Machine-learning estimates, not calculations

At the ML-predicted HSE06 level, Sn on Ga's site next to interstitial Cu in wurtzite GaN (P63mc) shows a binding energy (positive if they attract) (Fermi level at the conduction band's bottom) of 0.83 eV.
According to ML-HSE06, a N_i-Fe_i pair in 4H-carborundum has a binding energy (positive if they attract) (Fe_i(0) + N_i(-1) → Fe_i–N_i(-1)) of 1.12 eV.
According to ML-estimated HSE06, a Li_i-Cu_i pair in monoclinic hafnium(IV) oxide (remark: shallow levels aren't counted) has a transition level above valence band (+4/+3) of 0.46 eV.
At the ML-predicted HSE06 level, a N_i-Y_Zr pair in monoclinic zirconium(IV) oxide (remark: shallow levels aren't counted) shows a transition level above valence band (+1/0) of 2.19 eV.
According to ML-estimated HSE06, a F_N-B_N pair in h-boron nitride has a binding energy (positive if they attract) (B_N(-2) + F_N(0) → B_N–F_N(-2)) of 1.47 eV.
At the ML-HSE06 level, a Ni_Mg-Mn_Mg pair in magnesium monoxide shows a binding energy (positive if they attract) (Mn_Mg(-1) + Ni_Mg(-2) → Mn_Mg–Ni_Mg(-3)) of -0.01 eV.
According to ML-HSE06, interstitial F next to interstitial O in zinc-blende GaP (F-43m) has a binding energy (positive if they attract) (F_i(+1) + O_i(0) → F_i–O_i(+1)) of 0.56 eV.
According to estimated HSE06, a F_i-Y_Al pair in alpha-aluminum(III) oxide has a binding energy (positive if they attract) (Y_Al(0) + F_i(-1) → Y_Al–F_i(-1)) of 0.7 eV.